# Learned estimates of DFT results for materials that may not exist (not first-principles results)

| Crystal | Space group | System | Functional | Remark | Charge-state transition level (+1/0) referenced to the VBM [eV] |
|---|---|---|---|---|---|
| RbHoS2 | R-3m | Sr on Rb's site | ML-r2SCAN+rVV10 with HSE06 band edges | further charges may be stable; 4f levels left out | 3.16 |
| InAsSe3 | C2/m, no. 12 | Mg at the In position | ML-hybrid DFT (HSE06) | further charges may be stable | 0.18 |
| Li3CeSb2 | C2/c, no. 15 | Sb-on-Ce antisite | ML-hybrid DFT (HSE06) | further charges may be stable | 0.32 |
| CH10GaFN2O6Cs2 | Cmcm, no. 63 | vacant F site | ML-r2SCAN+rVV10 with HSE06 band edges | further charges may be stable | 4.67 |
| Sn2(PO4)Cl | Ama2 | Si on P's site | ML-r2SCAN with HSE06 band edges | further charges may be stable | 0.17 |
| Ca4P6N12S | I-43m | interstitial Ca | ML-r2SCAN with HSE06 band edges | further charges may be stable | 4.73 |
| LaCuS2 | P2_1/c, no. 14 | vanadium at the Cu position | ML-r2SCAN with HSE06 band edges | further charges may be stable | 1.70 |
| Ba2YGaTe5 | Cmc2_1, no. 36 | Ag at the Ga position | ML-hybrid DFT (HSE06) | further charges may be stable | 0.01 |
| Sr7Hf(BO3)6 | R-3 | Cr on Hf's site | ML-hybrid DFT (HSE06) | further charges may be stable | 0.36 |
| Ca4N2S | Cmcm | N vacancy | ML-hybrid DFT (HSE06) | further charges may be stable | 1.95 |
| copper(I) aluminate | P6_3/mmc, no. 194 | F at the O position | ML-hybrid DFT (HSE06) | further charges may be stable | 2.92 |
| InGa7O12 | P-1, no. 2 | Sn at the Ga position | ML-hybrid DFT (HSE06) | further charges may be stable | 3.93 |
| TiO2 | Pbcn | V on Ti's site | ML-hybrid DFT (HSE06) | further charges may be stable | 1.95 |
| Hf7ZrO16 | P-1, no. 2 | C at the O position | ML-r2SCAN with HSE06 band edges | further charges may be stable | 2.73 |
| Ge2SeS | Pmc21 | As on Ge's site | ML-hybrid DFT (HSE06) | further charges may be stable | 1.08 |
| strontium magnesium molybdenum oxide | I4/m, no. 87 | La at the Sr position | ML-hybrid DFT (HSE06) | further charges may be stable | 3.07 |
| Ba4Sb6O19 | I23, no. 197 | Sr at the O position | ML-hybrid DFT (HSE06) | further charges may be stable | 2.72 |
| MgSnP2 | I-42d, no. 122 | Al at the Mg position | ML-hybrid DFT (HSE06) | further charges may be stable | 2.06 |
| BiBO | P2_1/c, no. 14 | N at the O position | ML-r2SCAN with HSE06 band edges | further charges may be stable | 0.97 |
| NaDyS2 | R-3m, no. 166 | Dy interstitial | ML-hybrid DFT (HSE06) | further charges may be stable; 4f levels left out | 3.05 |
| Cd3ZnSe4 | Pmn2_1, no. 31 | Se interstitial | ML-hybrid DFT (HSE06) | further charges may be stable | 0.33 |
| TeSe | P3_221, no. 154 | Sb at the Te position | ML-hybrid DFT (HSE06) | further charges may be stable | 0.16 |
| Li2O | Fm-3m | Co on Li's site | ML-hybrid DFT (HSE06) | further charges may be stable | 4.12 |
| ZrSe3 | P21/m | Cl on Se's site | ML-hybrid DFT (HSE06) | further charges may be stable | 1.01 |
| CuBeAlO3 | P3m1, no. 156 | Be-on-Cu antisite | ML-hybrid DFT (HSE06) | further charges may be stable | 2.82 |
| K4La3US8 | R-3m | interstitial S | ML-hybrid DFT (HSE06) | further charges may be stable | 0.15 |
| GeSi3O8 | P3_221, no. 154 | Cl at the O position | ML-hybrid DFT (HSE06) | further charges may be stable | 4.40 |
| C14H10N2OS | Pc, no. 7 | vacant O site | ML-r2SCAN with HSE06 band edges | further charges may be stable | 0.44 |
| HoYb3O6 | Ia-3, no. 206 | O interstitial | ML-hybrid DFT (HSE06) | further charges may be stable; 4f levels left out | 0.58 |
| carborundum | P6_3mc, no. 186 | Al at the C position | ML-DD-RSH-CAM | further charges may be stable | 1.44 |
| Sb2Mg4O9 | P-3c1, no. 165 | O interstitial | ML-r2SCAN with HSE06 band edges | further charges may be stable | 1.28 |
| CsHgBr3 | P6_3/mmc, no. 194 | Hg interstitial | ML-r2SCAN+rVV10 with HSE06 band edges | further charges may be stable | 1.84 |